ML-DFT-r2SCAN predicts that NbIn4Cu [F-43m] has a transport spin polarisation of -5 %.
ML-DFT-r2SCAN gives Cu2Y2Ge3 [C2/m, monoclinic] a transport spin polarisation of 10 %.
ML-DFT-r2SCAN predicts that EuKCS4 [P21/m, monoclinic] has a transport spin polarisation of 97 %.
ML-DFT-r2SCAN gives MgCu2La5 [I4/mcm, tetragonal] a transport spin polarisation of -3 %.
ML-DFT-r2SCAN predicts that Cu2Ac4N [R-3m, rhombohedral] has a transport spin polarisation of -3 %.
ML-DFT-r2SCAN predicts that AlGaNi2Co2Hf2 [P-4m2, tetragonal] has a transport spin polarisation of 92 %.
ML-DFT-r2SCAN predicts that Cr2LaMnSe6 [R3, rhombohedral] has a transport spin polarisation of 99 %.
ML-DFT-r2SCAN gives CuPt6Rh [Fm-3m, cubic] a transport spin polarisation of 3 %.
ML-DFT-r2SCAN gives CuHoSb2 [P4/nmm, tetragonal] (remark: 4f moments left out) a transport spin polarisation of -2 %.
ML-r2SCAN+rVV10 gives EuSbAgSe3 [P21/m] a transport spin polarisation of 21 %.
ML-DFT-r2SCAN predicts that Nb15V2BMoN25 [C2/m] has a transport spin polarisation of -13 %.
ML-DFT-r2SCAN predicts that PtMgFeTa [Pmmm, orthorhombic] has a transport spin polarisation of 20 %.
ML-DFT-r2SCAN predicts that Zn5NbV6 [Immm, orthorhombic] has a transport spin polarisation of -3 %.
ML-DFT-r2SCAN predicts that Ba4SiRuO8 [P4/mmm, tetragonal] has a transport spin polarisation of -95 %.
ML-DFT-r2SCAN predicts that Ni9CuK6Se8 [R-3m, rhombohedral] has a transport spin polarisation of -19 %.
ML-DFT-r2SCAN predicts that NiZnSc6 [I4/mmm, tetragonal] has a transport spin polarisation of 1 %.